Wherever a method is named below, the value is a machine-learned estimate of what it would give, not a calculation or measurement. Some random noise has been added.

For the tantalum-aluminum pair (Ta_Si–Al_Si) in Si-I, ML-predicted hybrid DFT (HSE06) gives the binding energy of the complex (neutral pair from neutral constituents, > 0 is attractive) as about 0.43 eV.
This section concerns the Ag interstitial neighboring the Mo interstitial in diamond-cubic Ge, whose binding energy for neutral defects (positive means attraction) in ML-predicted hybrid DFT (HSE06) is about 0.4 eV.
With the ML-predicted hybrid DFT (HSE06) functional, the interstitial-to-cluster binding energy for the defect in diamond cubic Si made by adding a single Sc interstitial to the dopant-decorated vacancy As3V (remark: all defects neutral) works out to 3.2 eV.
The predicted binding energy (positive if they attract) (between neutral defects) for the (Zn(Si) + Li(i)) complex in diamond cubic silicon (Fd-3m, no. 227), using ML-predicted hybrid DFT (HSE06), is about 1.57 eV.
When Ca_{Si}-W_{i} in Si is treated with ML-predicted hybrid DFT (HSE06), the E_bind (energy cost of separating the pair) for neutral pair from neutral constituents is 2.8 eV.
For reference, the ML-predicted hybrid DFT (HSE06) cumulative binding energy for a dopant-vacancy complex of composition BiNV in diamond-cubic germanium (remark: all defects neutral) is 3.8 eV.
What does ML-predicted hybrid DFT (HSE06) give for the Eb (neutral defects, positive means attraction) of the Sr-Zn pair (Sr_Si–Zn_Si) in Si? about 1.88 eV.
The value we adopt for the ML-predicted hybrid DFT (HSE06) E_bind for neutral defects (> 0 is attractive) of an interstitial C atom adjacent to a Zn-for-Si substitution (C(i)–Zn(Si)) in zinc-blende Si0.5Ge0.5 (ordered mixed crystal) is 1.48 eV.
System: a Br substitutional complexed with interstitial Nb in diamond-cubic Ge (Fd-3m); functional: ML-predicted hybrid DFT (HSE06); binding energy (positive if bound) for neutral defects: about 2.4 eV.
The ML-predicted hybrid DFT (HSE06) functional places the binding energy (positive if they attract) (between neutral defects) for Cu_Si-S_Si in Si at 3.0 eV.
Here the incremental interstitial binding energy for a monovacancy with one S substituted in its first shell in diamond cubic Si (Fd-3m) after capturing the Cl interstitial (remark: all defects neutral) is given by ML-predicted hybrid DFT (HSE06) as 4.14 eV.
Within ML-predicted hybrid DFT (HSE06), the interstitial binding energy (relative to the existing neutral cluster and a distant neutral interstitial, positive if bound) for the Hf interstitial attached to a vacancy with three Se on neighbouring lattice sites in diamond cubic Si comes to 2.4 eV.
